Output of a DFT surrogate for possibly hypothetical materials (not calculations)

orthorhombic Au14CuPt [Amm2, no. 38] | ML-r2SCAN | estimated E_gap: 0.00 eV
H20S12N3Cl2O3 [C2/c] | ML-r²SCAN+rVV10 | estimated E_gap: 1.21 eV
tetragonal CrCu3Pd12 [I4/mcm, no. 140] | ML-r2SCAN | estimated E_gap: 0.00 eV
tetragonal Hf2InO8Ta [I-42m, no. 121] | ML-r2SCAN | estimated E_gap: 3.96 eV
Ca2InO3F [P1] | ML-r2SCAN | estimated E_gap: 3.12 eV
Ba2Rh2Ga [R-3m] | ML-r2SCAN | estimated E_gap: 0.00 eV
Al3Zn3CrAs2Se4S8 [Imma] | ML-r2SCAN | estimated E_gap: 0.86 eV
rhombohedral ZnH19C19N11 [R-3m, no. 166] | ML-r2SCAN | estimated E_gap: 4.10 eV
tetragonal LaNi9P6Sn [I4/mmm, no. 139] | ML-r2SCAN | estimated E_gap: 0.00 eV
CaY2Co2Si3O12 [I41/acd] | ML-r²SCAN+U | estimated E_gap: 3.41 eV
cubic CdGd [Pm-3m, no. 221] | ML-r2SCAN | estimated E_gap: 0.00 eV
triclinic AgMnO7P2 [P1, no. 1] | ML-r²SCAN+U | estimated E_gap: 0.69 eV